monoclinic RaPdO(AsO4) in #15
functional: ML-r2SCAN
me*: 1.25 m₀

a-Si-Y-O-N (cation ratio Si:Y = 81:19, N/(N+O) = 0.17)
functional: an ML model of a learned potential
mass density ρm: 2.95 g/cc

orthorhombic Zn6Ga2Cu6Pd intermetallic in #51
functional: ML-r2SCAN
E_f: -0.14 eV per atom

a-ZrTaHfOx (Zr:Ta:Hf = 74:13:13)
functional: ML-r2SCAN with HSE06's shift
remark: a learned potential made the glass; this method failed a lab check
estimated optical gap E_opt from Tauc extrapolation: 4.95 eV

ScAl7O12 in Pc
functional: ML-r2SCAN
remark: without LO-TO splitting
top zone-centre optical mode: 830 cm^-1

Au(001) on WC-ended W2C(110) (ζ-Fe2N structure)
functional: ML-r2SCAN+rVV10
remark: this method failed a lab check
work of separation W_sep: 3.03 J m⁻²

hexagonal Nb2FeAl3 intermetallic in #194, neutral niobium-site vacancy, Nb-rich
functional: ML-r2SCAN
defect formation enthalpy ΔHf: 3.12 eV

tetragonal La2Zn4Ni3B2Pt in #123
functional: ML-r2SCAN
plasma frequency ωp: 3.79 eV

rhombohedral NaSbSeS in #160
functional: ML-r2SCAN+rVV10
remark: without LO-TO splitting
top zone-centre optical mode: 249 cm^-1

Ta4Mo3Os in P-1
functional: ML-r2SCAN
E_f: -0.29 eV per atom

Ag2BeSe3 in Cc, (010) surface
functional: ML-r2SCAN+rVV10
γ_surf: 0.46 J m⁻²

tetragonal Ba2MnCuO6 (barium manganese copper oxide) in #88, (101) slab
functional: ML-r2SCAN+U
γ_surf: 0.64 J m⁻²

amorphous Si69Zr16Fe15 oxynitride with 31% N
functional: ML-r2SCAN+rVV10
remark: a learned potential made the glass
modulus of elasticity: 116 GPa

Hf2CuSi2 in P4/mbm, (210) surface
functional: ML-r2SCAN
ΔE_ads(H2O) at the r²SCAN level: -1.09 eV

Nb3Cu gate electrode on amorphous ZrO2
functional: ML-r2SCAN
remark: a learned potential made the glass
W_sep (unrelaxed): 2.86 J m⁻²

orthorhombic Sc2B3C in #63
functional: ML-r2SCAN
E_f: -0.75 eV per atom